Approximate values from a learned model for possibly hypothetical materials

* (001) Cu3TaSe2S2 surface in Cmm2: ML-r²SCAN+rVV10 valence band maximum below the vacuum level 4.80 eV
* KBO2 in P4/nmm, (001) surface: ML-r²SCAN valence band maximum below the vacuum level 4.00 eV
* (110) Ag2ZrO3 surface in P2: ML-r²SCAN valence band maximum below the vacuum level 5.59 eV
* (100) Cu3NbTe4 surface in P-43m: ML-r²SCAN+rVV10 valence band maximum below the vacuum level 4.57 eV